Surrogate-model predictions

h-boron nitride, complex formed by F at an interstitial site and a Ca-on-B substitution by estimated HSE06 => binding energy (positive if they attract) (Ca_B(+1) + F_i(-1) → Ca_B–F_i(0)) 3.1 eV
c-silicon, complex formed by N at an interstitial site and a substitutional Zn dopant by surrogate HSE06 => binding energy (positive if they attract) (Zn_Si(-1) + N_i(0) → Zn_Si–N_i(-1)) 1.57 eV
α-quartz SiO2 (P3221), Lu on Si's site next to a vacancy of O by ML-predicted HSE06 => binding energy (positive if they attract) (Lu_Si(-1) + v_O(0) → Lu_Si–v_O(-1)) 0.7 eV
zinc-blende aluminum arsenide, complex formed by Li at an interstitial site and Cu at an interstitial site by ML-estimated HSE06 => binding energy (positive if they attract) (between neutral defects) 1.06 eV
rhombohedral perovskite LAO, complex formed by a Hf-on-Al substitution and a C-on-La substitution by ML-HSE06 => binding energy (positive if they attract) (C_La(+3) + Hf_Al(+1) → C_La–Hf_Al(+4)) 0.17 eV
hafnium silicate (I41/amd, tetragonal), complex formed by F at an interstitial site and an Al-on-Hf substitution by estimated HSE06 => binding energy (positive if they attract) (Al_Hf(0) + F_i(+1) → Al_Hf–F_i(+1)) 1.28 eV
rutile SnO2 (P42/mnm), Mg on Sn's site next to Si on Sn's site by ML-HSE06 => binding energy (positive if they attract) (Mg_Sn(0) + Si_Sn(+1) → Mg_Sn–Si_Sn(+1)) 1.09 eV
HfZrO4 (Pc), Mn on Hf's site next to interstitial N, an ordered alloy by ML-estimated HSE06 => binding energy (positive if they attract) (between neutral defects) 1.7 eV
2H-tungsten disulfide, complex formed by O at an interstitial site and a Nb-on-W substitution by surrogate HSE06 => binding energy (positive if they attract) (between neutral defects) 0.21 eV
zinc-blende GaAs (F-43m), Si on Ga's site next to interstitial Li by ML-predicted HSE06 => binding energy (positive if they attract) (Si_Ga(+1) + Li_i(+1) + 2 e⁻ → Si_Ga–Li_i(0)) -0.13 eV
beta-Si3N4 (P63/m), S on N's site next to Zr on Si's site by ML-predicted HSE06 => binding energy (positive if they attract) (between neutral defects) 1.4 eV
cubic yttria (Ia-3, cubic), complex formed by a Zr-on-Y substitution and a B-on-Y substitution by surrogate HSE06 => binding energy (positive if they attract) (B_Y(-1) + Zr_Y(0) → B_Y–Zr_Y(-1)) 0.86 eV
IGZO (P2/m, monoclinic), complex formed by a N-on-O substitution and a La-on-In substitution, an ordered alloy by ML-predicted HSE06 => binding energy (positive if they attract) (La_In(0) + N_O(0) → La_In–N_O(0)) -0.2 eV
2H-aluminum nitride, complex formed by a vacancy on the Al sublattice and a Cl-on-N substitution by ML-predicted HSE06 => binding energy (positive if they attract) (Fermi level at the valence band's top) 1.36 eV
4H-silicon carbide (P63mc, hexagonal), complex formed by a N-on-C substitution and a Cu-on-C substitution by ML-HSE06 => binding energy (positive if they attract) (Cu_C(+1) + N_C(+1) → Cu_C–N_C(+2)) 0.02 eV
zinc telluride (F-43m, cubic), complex formed by a Mo-on-Zn substitution and an Ag-on-Zn substitution by surrogate HSE06 => binding energy (positive if they attract) (Ag_Zn(-1) + Mo_Zn(+1) → Ag_Zn–Mo_Zn(0)) 0.33 eV
rutile TiO2 (P42/mnm), Sc on Ti's site next to a vacancy of Ti by ML-estimated HSE06 => binding energy (positive if they attract) (Sc_Ti(0) + v_Ti(0) → Sc_Ti–v_Ti(0)) 0.36 eV
zinc-blende Si0.5Ge0.5 (F-43m, cubic), complex formed by Mn at an interstitial site and Co at an interstitial site, an ordered alloy by ML-HSE06 => binding energy (positive if they attract) (Fermi level at the valence band's top) -0.14 eV
cubic scandia, complex formed by H at an interstitial site and an In-on-Sc substitution by estimated HSE06 => binding energy (positive if they attract) (between neutral defects) 0.23 eV
α-quartz germania (P3121, trigonal), complex formed by Ni at an interstitial site and an Al-on-Ge substitution by ML-estimated HSE06 => binding energy (positive if they attract) (Al_Ge(-1) + Ni_i(0) → Al_Ge–Ni_i(-1)) 0.2 eV
monoclinic gallium(III) oxide, complex formed by a Hf-on-Ga substitution and an As-on-Ga substitution by ML-HSE06 => binding energy (positive if they attract) (Fermi level at the host's own trapped hole's level) -0.62 eV
diamond-cubic Ge (Fd-3m), C on Ge's site next to Sb on Ge's site by ML-predicted HSE06 => binding energy (positive if they attract) (Fermi level at the conduction band's bottom) 0.13 eV
cubic gallium phosphide, complex formed by H at an interstitial site and a Na-on-Ga substitution by ML-predicted HSE06 => binding energy (positive if they attract) (between neutral defects) 2.75 eV
zinc-blende indium phosphide (F-43m, cubic), complex formed by a Mo-on-In substitution and a Cd-on-In substitution by surrogate HSE06 => binding energy (positive if they attract) (Cd_In(-1) + Mo_In(+3) → Cd_In–Mo_In(+2)) 0.79 eV